Machine-learning estimates, not calculations

Crystal; Functional; Remark; Work of separation W_sep [J/m2]
rhombohedral NiS(02-21) grown on cubic BaMoO3(100); surrogate r²SCAN+rVV10; -; 1.51
tetragonal Fe2B(101) grown on tetragonal Ba2ZnN2(101); surrogate r²SCAN+rVV10; this method failed a lab check: work of separation; 0.38
tetragonal Ti5Te4(110) grown on tetragonal Mn2Au(001); surrogate r²SCAN+rVV10; -; 1.56
orthorhombic InOF(101) grown on orthorhombic CaCl2(100); surrogate r²SCAN+rVV10; -; 0.82
tetragonal SrGa4(112) grown on cubic LaRu2(100); surrogate r²SCAN+rVV10; -; 2.43
monoclinic CoGe(100) grown on C49 ZrSi2(001); surrogate r²SCAN+rVV10; -; 2.93
Fd-3m HfMo2(111) on P-31m Ta2N(0001); surrogate r²SCAN+rVV10; -; 6.75
hexagonal Hf(10-10) grown on cubic SrO(100); surrogate r²SCAN+rVV10; this method failed a lab check: work of separation; 1.46
CaCu5-type YCo5(0001) grown on rhombohedral NaNO3(0001); surrogate r²SCAN+rVV10; this method failed a lab check: work of separation; 1.87
bct In(001) grown on cubic VH2(111); surrogate r²SCAN+rVV10; -; 1.18
orthorhombic Ni2Si(100) grown on tetragonal HfH2(101); surrogate r²SCAN+rVV10; -; 3.13
Pnma MoGe2(101) on Im-3m Mo(110); surrogate r²SCAN+rVV10; -; 3.97